Rough figures, taken from calculations and perturbed at random.

For the CdSe/CdS$_{0.125}$Se$_{0.875}$ heterojunction on InP(110), the CBM of CdS$_{0.125}$Se$_{0.875}$ relative to CdSe at the approximate HSE06 with spin–orbit coupling level of theory is -0.20 eV.
Q: What is the approximate r2SCAN+rVV10 ideal work of separation (unrelaxed) for the SnS$_2$ monolayer/Mo(100) interface (remark: the sheet didn't stay whole)? A: 7.89 J m⁻².
For reference, the approximate r2SCAN+rVV10 with HSE06 band edges Schottky barrier height for electrons for AgCl(100) [Fm$\bar{3}$m] covered by TiSi(110) [Pnma] (remark: this method failed a lab check: a barrier's change between two metals on one substrate) is 0.92 eV.
Within approximate HSE06, the binding energy of the complex for E$_F$ at the CBM (positive = bound) for the ($\mathrm{V_{Al}}$–$\mathrm{H_{i}}$) defect complex in sapphire (aluminum(III) oxide) (remark: the host may rearrange around v_Al–H_i(-4); v_Al–H_i(-4) may not be converged; v_Al can rearrange into a lower defect) comes to -0.49 eV.
For S substituting for Si in plane 3 (site 1, 4 Si neighbors) at the a-Ti$_{0.50}$Si$_{0.50}$/Si interface, wide sample 7, approximate r2SCAN (VASP, relaxed) gives the ΔE$_{seg}$ (bulk reference) as about -1.78 eV.
The table lists the approximate r²SCAN bulk-to-interface segregation energy ΔE$_{seg}$ (AlAs bulk reference) for zinc substituted for aluminum or gallium at the interface between AlAs and the GaAs(001) substrate (0.78×10¹⁴ per cm²) as about -0.30 eV.
Result for Ga on Si's site next to Ge on Si's site in alpha-quartz SiO2 (P3221), approximate PBE0 level, binding energy of the complex for $\mathrm{Ga_{Si}}^{-1}$ + $\mathrm{Ge_{Si}}^{0}$ → ($\mathrm{Ga_{Si}}$–$\mathrm{Ge_{Si}}$)$^{-1}$ (positive = bound): about -0.62 eV.
Our approximate HSE06 estimate of the binding energy of the complex for neutral defects (positive = bound) for the ($\mathrm{Cd_{Ga}}$–$\mathrm{N_{P}}$) defect complex in gallium monophosphide is about 0.4 eV.
For the binding energy of the complex for $\mathrm{S_{O}}^{0}$ + $\mathrm{V_{O}}^{0}$ → ($\mathrm{S_{O}}$–$\mathrm{V_{O}}$)$^{0}$ (positive = bound) for the ($\mathrm{S_{O}}$–$\mathrm{V_{O}}$) defect complex in zinc monoxide, the approximate r²SCAN value is about 0.58 eV.
Next is vacancy-mediated S diffusion on the O sublattice in lanthanum aluminium oxide (R$\bar{3}$c, rhombohedral, rhombohedral, q = +2), where approximate r²SCAN puts the highest solute-jump saddle-point energy E$_{sp}$ at 0.5 eV.
Property: (0/+1) charge transition level above the VBM; system: the ($\mathrm{Si_{Al}}$–$\mathrm{V_{La}}$) defect complex in rhombohedral lanthanum aluminium oxide (R$\bar{3}$c, rhombohedral) (remark: the host may rearrange around Si_Al–v_La(+1); the host may rearrange around Si_Al–v_La(0)); approximate PBE0 value: 0.05 eV.
For the (+1/+2) charge transition level above the VBM for the ($\mathrm{Al_{In}}$–$\mathrm{Mo_{In}}$) defect complex in c-diindium trioxide, the approximate HSE06 value is about 2.45 eV.
